Task: estimate the ML-r2SCAN+rVV10 result for amorphous Ge27P4S5Se64 (remark: a learned potential made the glass).
Answer: density ρ 3.96 g/cm3

Q: What does ML-r2SCAN give for amorphous Ni22Ti31Zr47 (remark: a learned potential made the glass)?
A: The density ρ is 6.37 g/cm3.